## Pd$_{2}$Ni$_{5}$Zn (space group Pbam)
ML-r2SCAN meta-GGA results
estimated band gap: 0.00 eV

## Ir8Nb5 (space group P-1)
ML-r2SCAN meta-GGA results
estimated band gap: 0.00 eV

## BaLa$_{2}$Cu$_{2}$ZnSb$_{4}$ (space group I-42d)
ML-r2SCAN+rVV10 results
estimated band gap: 0.03 eV

## CuCN2 (space group Pmm2)
ML-r2SCAN meta-GGA results
estimated band gap: 0.00 eV